Machine-learning estimates, not calculations

Crystal, Space group, System, Functional, Result
m-HfO₂, -, Cuᵢ-F_O associate, ML-predicted HSE, binding energy of the complex for F_O¹⁺ + Cuᵢ¹⁺ → (F_O-Cuᵢ)²⁺ (positive = bound) -0.09 eV
wurtzite GaN, P6₃mc, Hf_Ga-C_N associate, ML-predicted HSE, binding energy of the complex for EF at the VBM (positive = bound) -0.29 eV
α-Al2O3, R-3c, Sr on Al's site next to interstitial Co, ML-estimated HSE, binding energy of the complex for Sr_Al⁰ + Coᵢ²⁺ → (Sr_Al-Coᵢ)²⁺ (positive = bound) 1.4 eV